All values below are estimates from a machine-learned model of what the named method would give, not calculations or measurements. Some random noise has been added.

[ML-predicted r²SCAN] The separation energy per unit area (after relaxation, impurity kept on the side that minimizes the energy) for an interface holding O impurities at 4.1e14 cm⁻² between Ir(111) and HfO2(111) (baddeleyite structure) (remark: not checked against measurements) is 0.6 J/m2.
Here the work of adhesion (energy per area to part the interface into relaxed surfaces, leaving the impurity where the energy is lower) for an interface holding N at 1/4 monolayer coverage between Sn(100) and YB6(111) (calcium hexaboride structure) (remark: not checked against measurements) is given by ML-predicted r²SCAN as about 0.6 J/m2.
The relaxed separation work (lower of the values for leaving the impurity on the film or on the substrate) that ML-predicted r2SCAN+rVV10 assigns to the Sr(001)/ZrC(001) (rock salt structure) boundary decorated with 1.2e15 atoms/cm² of Zr (remark: this method has passed no lab check, and failed one on pairs that react) is 1.36 J/m2.
When the Nb(110)/Zr-terminated CaZrO3(010) (orthorhombic perovskite structure) boundary decorated with B at a coverage of 1/2 ML (remark: this method failed a lab check: a work of adhesion's change between two substrates) is treated with ML-predicted r2SCAN+rVV10, the work of separation is 1.8 J/m2.
The short answer is that the ML-predicted HSE association energy for neutral defects (positive = bound) for the Ba–vacancy complex (BaZn–VZn) in zinc-blende ZnSe (F-43m, no. 216) is 0.7 eV.
Method: ML-predicted HSE; property: association energy (neutral pair from neutral constituents, positive means attraction); structure: H on Si's site next to interstitial Hf in zinc-blende SiGe (F-43m, an ordered alloy); value: 2.93 eV.
ML-predicted HSE pair stabilization energy (energy saved by combining two neutral defects into a neutral complex) for the V_Mo defect and the Ag adatom on neighbouring sites in 1L MoSe2: 3.0 eV.
Going by ML-predicted r²SCAN, the energy of segregation (dopant at the optimal interface site minus dopant in the semiconductor) for the In-on-Si substitution at the interface between ErBi and Si(110) (remark: an idealized interface) should be about -1.9 eV.
Modelling Ta2Si (CuAl2 type) on SiGe(001) with an interstitial W atom at the interface (remark: an idealized interface) with ML-predicted r²SCAN, one finds that the energy of segregation (dopant at the optimal interface site minus dopant in the semiconductor) is -2.5 eV.
According to ML-predicted r²SCAN, the segregation energy per dopant atom for the Ca/SiGe(110) heterointerface hosting one N atom in place of a host Si atom (remark: an idealized interface) equals -1.61 eV.
